# Predictions of a model fitted to DFT for known or invented materials

At the ML-GW (G₀W₀@r2SCAN) level, CaI2 in P3m1 shows an estimated VBM–CBM gap of 5.90 eV. According to ML-DFT (r2SCAN), the a-SiO2/a-HfO2 heterostructure with a ternary oxide interlayer of 75 cation% Te and 25 cation% Mg (remark: a learned potential made the glass; this method failed a lab check; the HfO2 is largely crystalline) has a Vth change of -0.727 V. According to ML-r2SCAN+rVV10, I4/mcm W5Si3(100) on P63/mmc MoSe2(0001) (remark: this method failed a lab check) has an interface separation energy of 0.99 J m-2. At the ML-DFT (r2SCAN) level, amorphous HfO2 with a Zr3Ni metal gate (remark: a learned potential made the glass; this method failed a lab check) shows a WF_eff of 3.50 eV. At the ML-r2SCAN+rVV10 level, ScZnKTe3 in No. 63 shows a formation energy per atom of -1.16 eV/atom. At the ML-DFT (r2SCAN) level, Mg3Al9Ga12Co4Ir2 in Pmma shows a modulus of rigidity (G) of 71 GPa. At the ML-r2SCAN+rVV10 level, Cd3Al2Mg3Sr3Sb16 in No. 166 shows an isotropic average of the lattice thermal conductivity tensor at 300 K without isotopic disorder (phonon Boltzmann equation, r2SCAN meta-GGA) of 0.99 W m⁻¹ K⁻¹. According to ML-DFT (r2SCAN), the Mn2Ta2Y3N4 (20-1) surface in No. 12 has an OH adsorption energy using the regularized-restored SCAN (r²SCAN) functional of -2.45 eV. According to ML-DFT (r2SCAN), Zr16Pb15PoO48 in No. 8 has an estimated VBM–CBM gap of 1.82 eV. At the ML-r2SCAN+rVV10 level, 1L GaTe contacted by Ru(10-10) shows an unrelaxed interfacial cleavage energy of 1.61 J m-2. At the ML-r2SCAN, quasi-harmonic to first order level, Bi4Au3Tm3 in No. 112 shows a direction-averaged linear expansion coefficient αL(300 K) computed with the r2SCAN functional of 14.1 ppm/°C. At the ML-DFT (r2SCAN) level, Li6SeO6 in No. 148 (T = 300 K) shows an isotopically pure κph of 6.9 W m⁻¹ K⁻¹. At the ML-DFT (r2SCAN) level, the InLiNa2As2 (010) surface in No. 64 shows an ionization potential (IP) of 2.93 eV. According to ML-HSE06+SOC, the AlAs/Si0.09375Ge0.90625 heterojunction on a (001) GaAs substrate (remark: this method failed a lab check) has a CBM of the second layer relative to the first layer of 0.03 eV. According to ML-hybrid DFT (HSE06), Li4Cr3Ti3Cu2O16 in Cm has an estimated VBM–CBM gap of 1.57 eV. According to ML-r2SCAN+U, Fe3Mn5Sb9O26 in No. 2 has a formation energy per atom of -1.69 eV/atom.